All results below come from a machine-learned surrogate that estimates what the named method would give; none is a calculation or measurement. Some random noise has been added.

For the TiN(001)/RuSi(110) (caesium chloride structure) stack with Cl at 11.1 atoms per nm² between the layers (remark: not checked against measurements), surrogate r2SCAN gives the relaxed separation energy per unit area as about 0.8 J/m².
For the neutral complex binding energy for a complex of one H atom in place of a host Ge atom and one Zn atom in an interstitial position at nearest-neighbour separation in SiGe, ordered as zinc blende (the real alloy is random), the surrogate HSE06 value is about 4.3 eV.
Turning to a pair of adjacent defects in AlAs (F-43m) comprising Fe occupying one Al site and Ag at a site normally held by Al, the surrogate HSE06 neutral-pair binding energy amounts to 0.7 eV.
For the Au(001)/Si-ended CoSi(111) (FeSi structure) boundary decorated with 11.3 N atoms per square nanometre (remark: this method has passed no lab check, and failed one on pairs that react), the relaxed work of separation (impurity left on the energetically preferred surface) at the surrogate r2SCAN+rVV10 level of theory is about 1.0 J/m2.
Surrogate r2SCAN | the Zn interstitial at the Ni3Ge (Cu3Au type)/Ge(111) interface (remark: an idealized interface) | dopant segregation energy (positive if the dopant prefers the semiconductor interior to every interface site) | -1.8 eV
Surrogate HSE06 binding energy (cost of moving the two defects far apart, all species neutral) for a single Zn atom replacing Be directly beside Ag occupying one Be site in BeO (P63mc): 0.7 eV.
The surrogate r2SCAN functional places the film-substrate work of separation (including relaxation, with the impurity remaining on the surface where it is more stable) for the Ag(001)/CuAl2-type Ta2B(101) stack with an amount of N equivalent to 0.88 ML between the layers (remark: not checked against measurements) at about 1.0 J/m².
